Predictions of a model fitted to DFT for materials that may not exist (not calculations)

When orthorhombic AlSr₂SiN (Cmcm) is calculated with ML-r2SCAN meta-GGA, the ρ_calc is 3.52 g cm⁻³.

When amorphous Fe56B27Si17 oxynitride with 36% N is calculated with ML-r2SCAN+rVV10 (remark: a learned potential made the glass), the average cation coordination is 4.10.

We ran ML-r2SCAN meta-GGA on tetragonal La₂Ni₄IrBi₃ (P-4m2) and found that its universal elastic anisotropy index is 0.60.

When monoclinic Re₂SrVO₆ (C2/m) is calculated with ML-r2SCAN meta-GGA, the largest atomic magnetic moment is 1.56 μB.